Ta12TiIn3Rh16 (Fdd2) was studied in ML-DFT-r2SCAN (remark: without LO-TO splitting), where its highest zone-center phonon equals 253 cm-1.
R-3m CdCl2(0001) on Ibam SiS2(110) was studied in ML-r2SCAN+rVV10 (remark: this method failed a lab check), where its work of separation equals 0.13 J/m².
ScGe3BiSe6 (Cm) was studied in ML-r2SCAN+rVV10, where its formation energy equals -0.60 eV/atom.
P2$_1$/m HfS$_3$(001) covered by R-3m Ge$_4$As$_2$Te$_7$(0001) was studied in ML-r2SCAN+rVV10 with HSE06 band edges, where its valence offset (film less substrate) equals 1.87 eV.
Within ML-r2SCAN+rVV10, a (02-21) slab of Ag$_3$BS$_3$ (No. 161) (from the bulk band edges) is found to have an ionization potential of 5.49 eV.
MnFeN$_4$Rh$_2$ (No. 1) was studied in ML-DFT-r2SCAN, where its shear modulus equals 67 GPa.
EuBr$_2$ (No. 61) was studied in ML-r2SCAN+rVV10 (remark: without LO-TO splitting), where its highest zone-center phonon equals 151 cm-1.
Within ML-DFT-r2SCAN, a (0 0 1) slab of BaScSn (No. 129) is found to have a work function of 1.89 eV.
amorphous tantalum silicon magnesium scandium oxide (Ta$_{0.52}$Si$_{0.31}$Mg$_{0.12}$Sc$_{0.05}$O$_{2.115}$) was studied in ML-DFT-r2SCAN (remark: a learned potential made the glass), where its predicted gap with tail states equals 3.81 eV.
K$_2$AuSbS$_4$ (No. 11) was studied in ML-r2SCAN+rVV10 (remark: without LO-TO splitting), where its highest zone-center phonon equals 405 cm-1.
A (1 3 0) slab of NbSe (No. 63) was studied in ML-DFT-r2SCAN, where its work function equals 3.90 eV.
Within ML-DFT-HSE06, LaY2ScSe6 (R3) is found to have a predicted band gap of 2.79 eV.
amorphous Si87Mg13 oxide was studied in ML-DFT-HSE06 (remark: a learned potential made the glass), where its predicted gap with tail states equals 5.82 eV.
Within ML-DFT-HSE06, a N antisite on the Br site (N$_{Br}$) in ThNBr (No. 129) (remark: further charges may be stable) is found to have a transition level above valence band (0/-1) of 2.02 eV.
MgSn2O5 (P-1) was studied in ML-DFT-r2SCAN, where its electron effective mass equals 0.30 m_e.
Within ML-DFT-HSE06, K$_4$CaAs$_4$ (No. 189) is found to have an electronic permittivity of 5.56.
A (1 1 0) slab of Ba$_3$Ca$_3$Ge$_4$P$_9$ (No. 15) (from the bulk band edges) was studied in ML-r2SCAN+rVV10, where its ionization potential equals 3.78 eV.
GeWSe$_4$ (No. 164) was studied in ML-vdW-DF-cx, where its predicted band gap equals 0.00 eV.
Within ML-r2SCAN with HSE06 band edges, a Ti$_3$Ga/GaP(001) Schottky contact (remark: this method failed a lab check) is found to have an electron barrier of 1.03 eV.
Within ML-r2SCAN with HSE06 band edges, a MoNi$_4$/diamond(110) Schottky contact (remark: this method failed a lab check) is found to have an electron barrier of 4.36 eV.
a Pt$_3$Sn(111)/MgF$_2$(110) stack was studied in ML-r2SCAN+rVV10 with HSE06 band edges, where its electron barrier equals 3.29 eV.
Sr0.5Ca0.5HfO3/LaYO3 on GdScO3(001) was studied in an ML model of a dielectric-dependent hybrid + spin-orbit coupling (remark: this method failed a lab check), where its hole barrier from the first layer into the second equals -0.50 eV.
Within ML-DFT-r2SCAN, the (01-18) surface of Cd4TeSe2S (R3m) is found to have an ionization potential of 5.65 eV.
the a-SiO$_2$/a-HfO$_2$ interface with Ca–Ga oxide interlayer (cation ratio 75:25) was studied in ML-DFT-r2SCAN (remark: a learned potential made the glass; this method failed a lab check; the HfO2 is largely crystalline), where its threshold shift equals -0.661 V.